## Fe<sub>6</sub>La<sub>15</sub>Si<sub>2</sub>C<sub>3</sub>Se<sub>12</sub> [Fmm2]
ML-r2SCAN results
R(633 nm): 34.4 %

## SnPdGd [Pnma]
ML-r2SCAN results
R(633 nm): 46.9 %

## LaPd2MoIn [P4/nmm]
ML-r2SCAN results
R(633 nm): 55.6 %

## YV<sub>6</sub>Si [Pm-3]
ML-r2SCAN results
R(633 nm): 59.8 %

## Ni<sub>3</sub>Pd<sub>2</sub>Ca<sub>2</sub> [Cmcm]
ML-r2SCAN results
R(633 nm): 57.0 %

## SnMg<sub>4</sub>Pd<sub>3</sub>Ca<sub>2</sub> [P-4m2]
ML-r2SCAN results
R(633 nm): 73.2 %

## SnPd<sub>2</sub>Y [P2<sub>1</sub>/m]
ML-r2SCAN results
R(633 nm): 56.3 %

## Ni<sub>4</sub>Cu<sub>5</sub>Ga<sub>2</sub>In<sub>8</sub>Zn<sub>16</sub> [I-43m]
ML-r2SCAN results
R(633 nm): 73.2 %

## Ga<sub>5</sub>PdCa [P4/mmm]
ML-r2SCAN results
R(633 nm): 71.4 %

## PdTiZr<sub>2</sub> [P4/mmm]
ML-r2SCAN results
R(633 nm): 63.4 %

## In<sub>7</sub>Si<sub>2</sub> [Cmce]
ML-r2SCAN results
R(633 nm): 79.3 %

## Al<sub>4</sub>Ag<sub>8</sub>Sc [I4/mmm]
ML-r2SCAN results
R(633 nm): 61.9 %

## Ga<sub>6</sub>HfSc [Cmmm]
ML-r2SCAN results
R(633 nm): 62.6 %

## Ag<sub>4</sub>TiSc<sub>5</sub> [P4/mmm]
ML-r2SCAN results
R(633 nm): 50.4 %

## SnPd<sub>14</sub>Ga [P4/mmm]
ML-r2SCAN results
R(633 nm): 67.5 %

## Mo<sub>2</sub>ZrO<sub>6</sub> [P-31m]
ML-r2SCAN results
R(633 nm): 17.9 %

## Sc<sub>3</sub>YTe<sub>2</sub>Se<sub>3</sub> [C2/m]
ML-r2SCAN results
R(633 nm): 17.9 %

## Cu<sub>3</sub>Al<sub>2</sub>Si [Fmm2]
ML-r2SCAN results
R(633 nm): 66.1 %

## ZrRhIrZn [Pmmm]
ML-r2SCAN results
R(633 nm): 57.3 %

## Ga<sub>4</sub>Ta<sub>8</sub>Ca [I4/mmm]
ML-r2SCAN results
R(633 nm): 52.0 %

## NbGa2Co2SnPt [P4/mmm]
ML-r2SCAN results
R(633 nm): 53.1 %

## La2AuGe [P21/m]
ML-r2SCAN results
R(633 nm): 48.7 %

## Li<sub>2</sub>PtSr [R-3m]
ML-r2SCAN results
R(633 nm): 54.0 %

## Sr2Rh4GaGe3 [P-4m2]
ML-r2SCAN results
R(633 nm): 58.6 %

## PtK<sub>6</sub>As<sub>2</sub> [R-3m]
ML-r2SCAN+rVV10 results
R(633 nm): 25.7 %

## Mg<sub>16</sub>Si<sub>21</sub>Sn<sub>3</sub>Bi<sub>28</sub> [P2/c]
ML-r2SCAN results
R(633 nm): 54.6 %

## TiTa2NbB4 [Pmm2]
ML-r2SCAN results
R(633 nm): 51.6 %

## VEr<sub>2</sub>Ta [R-3m]
ML-r2SCAN results
R(633 nm): 54.3 %

## BaLi2Ti2CuSb3 [R3m]
ML-r2SCAN results
R(633 nm): 38.9 %

## PtIrNb<sub>2</sub>Ba [P-3m1]
ML-r2SCAN results
R(633 nm): 46.4 %

## ZnInYPo [Pmmm]
ML-r2SCAN results
R(633 nm): 62.7 %

## Y4Rh3Ge [Pmm2]
ML-r2SCAN results
R(633 nm): 58.1 %